Output of a DFT surrogate (not first-principles results).

tetragonal Mo<sub>2</sub>Cu<sub>2</sub>GeSiAs<sub>2</sub> (No. 115) | ML-r²SCAN | Re ε<sub>r</sub> at 633 nm wavelength 13.0
Ti2ZrNi2Al5 (P4/mmm) | ML-r²SCAN | Re ε<sub>r</sub> at 633 nm wavelength -0.6
Ca2Rh4GeAs3 (I4mm) | ML-r²SCAN | Re ε<sub>r</sub> at 633 nm wavelength -0.4
tetragonal MgHf<sub>2</sub>Ga<sub>9</sub> (No. 123) | ML-r²SCAN | Re ε<sub>r</sub> at 633 nm wavelength -16.0
cubic Zr<sub>6</sub>CuZn (No. 200) | ML-r²SCAN | Re ε<sub>r</sub> at 633 nm wavelength -13.5
tetragonal Hf<sub>2</sub>Ni<sub>3</sub>PdAl<sub>2</sub> (No. 115) | ML-r²SCAN | Re ε<sub>r</sub> at 633 nm wavelength 4.2
rhombohedral Ti<sub>2</sub>CoAl<sub>3</sub> (No. 166) | ML-r²SCAN | Re ε<sub>r</sub> at 633 nm wavelength -1.6
YSc2Cu2Ga2 (R-3m) | ML-r²SCAN | Re ε<sub>r</sub> at 633 nm wavelength -0.5
orthorhombic Sr<sub>9</sub>Zn<sub>27</sub>CuNi<sub>9</sub> (No. 71) | ML-r²SCAN | Re ε<sub>r</sub> at 633 nm wavelength -6.7
Pu5Ge3 (I4/mcm) | ML-r²SCAN | Re ε<sub>r</sub> at 633 nm wavelength 3.4
Ca2Ni4InAg3 (P-4m2) | ML-r²SCAN | Re ε<sub>r</sub> at 633 nm wavelength -7.9
orthorhombic Cr<sub>3</sub>Ru<sub>4</sub>Ge (No. 47) | ML-r²SCAN | Re ε<sub>r</sub> at 633 nm wavelength 3.6